Estimated by a model fitted to DFT

Compound; Symmetry; System; Method; Remark; Result
β-Ga2O3; -; Mg_{Ga}–La_{Ga}; ML-estimated DFT-HSE06; shallow levels aren't counted; (-1/0) charge transition level above the VBM 1.09 eV
diamond cubic Si; -; Mn_{i}–C_{i}; ML-estimated DFT-HSE06; -; E_b (isolated defects minus complex) for C_{i}^{0} + Mn_{i}^{0} ⇌ (C_{i}-Mn_{i})^{0} 2.25 eV
bixbyite Y2O3; -; Si_{O}–S_{O}; ML-predicted DFT-HSE06; -; E_b (isolated defects minus complex) for neutral pair from neutral constituents 1.11 eV
MgO; Fm-3m; In on Mg's site next to interstitial H; ML-predicted DFT-HSE06; -; E_b (isolated defects minus complex) for In_{Mg}^{0} + H_{i}^{-1} ⇌ (In_{Mg}-H_{i})^{-1} 0.44 eV
ZnGaInO4; P2/m; O_{i}–Y_{Zn}, compositionally ordered alloy; estimated DFT-HSE06; -; E_b (isolated defects minus complex) for Y_{Zn}^{+1} + O_{i}^{+1} ⇌ (Y_{Zn}-O_{i})^{+2} -0.28 eV
h-BN; P63/mmc; complex formed by interstitial vanadium and a nitrogen antisite on the boron site; estimated DFT-HSE06; -; E_b (isolated defects minus complex) for N_{B}^{0} + vanadium_{i}^{0} ⇌ (N_{B}-vanadium_{i})^{0} 3.67 eV
monoclinic HfO2; P21/c; Cr_{i}–Ti_{Hf}; ML-DFT-HSE06; shallow levels aren't counted; (+1/+2) charge transition level above the VBM 2.84 eV
ceria (CeO2); Fm-3m; Al on Ce's site next to interstitial Cr; surrogate DFT-HSE06; shallow levels aren't counted; (+3/+4) charge transition level below the CBM 3.18 eV
zincblende AlAs; -; tungsten diffusing interstitially, q = +4; ML-DFT-r2SCAN; -; migration barrier 1.95 eV
zincblende Si0.5Ge0.5; -; P_{Ge}–Cd_{Si}, compositionally ordered alloy; surrogate DFT-HSE06; -; E_b (isolated defects minus complex) for E_F at the CBM 1.26 eV
diamond-cubic Ge; Fd-3m; Ti_{Ge}–Br_{Ge}; ML-predicted DFT-HSE06; -; E_b (isolated defects minus complex) for E_F at the CBM 0.77 eV
4H-SiC; -; Pd_{Si}–Nb_{Si}; ML-estimated DFT-HSE06; -; E_b (isolated defects minus complex) for neutral pair from neutral constituents 1.42 eV
zircon-type ZrSiO4; -; Cr_{i}–Cr_{i}; ML-predicted DFT-HSE06; -; E_b (isolated defects minus complex) for Cr_{i}^{+1} + Cr_{i}^{+2} ⇌ (Cr_{i}-Cr_{i})^{+3} -0.08 eV
monoclinic ZrO2; P21/c; Sc_{Zr}–B_{Zr}; ML-DFT-HSE06; -; E_b (isolated defects minus complex) for E_F at midgap 0.01 eV
bixbyite Sc2O3; -; bromine diffusing interstitially, q = +3; estimated DFT-HSE06; -; migration barrier 1.99 eV
Cu2O; Pn-3m; Na_{Cu}–F_{O}; ML-predicted DFT-HSE06; -; E_b (isolated defects minus complex) for E_F at midgap 0.47 eV
zincblende GaAs; F-43m; H_{i}–C_{As}; surrogate DFT-HSE06; -; E_b (isolated defects minus complex) for neutral pair from neutral constituents 2.71 eV
zincblende CdTe; -; gold diffusing interstitially, q = -1; ML-DFT-r2SCAN; -; migration barrier 0.74 eV
zincblende GaP; -; tungsten diffusing interstitially, q = +1; surrogate DFT-r2SCAN; -; migration barrier 1.18 eV
wurtzite GaN; P63mc; Si on Ga's site next to a vacancy of Ga; ML-estimated DFT-HSE06; -; E_b (isolated defects minus complex) for E_F at the VBM -0.3 eV
C; Fd-3m; Pd on C's site next to Si on C's site; ML-predicted DFT-HSE06; shallow levels aren't counted; (-1/0) charge transition level below the CBM 2.3 eV
α-quartz SiO2; P3221; Se_{O}–Se_{O}; ML-DFT-HSE06; -; E_b (isolated defects minus complex) for Se_{O}^{0} + Se_{O}^{0} ⇌ (Se_{O}-Se_{O})^{0} 0.14 eV
hexagonal La2O3; -; Mo_{La}–Cd_{La}; ML-predicted DFT-HSE06; shallow levels aren't counted; (-4/-3) charge transition level above the VBM 5 eV
rutile (TiO2); -; nickel interstitial next to a potassium-on-titanium substitution; surrogate DFT-HSE06; shallow levels aren't counted; (-2/-1) charge transition level above the VBM 1.99 eV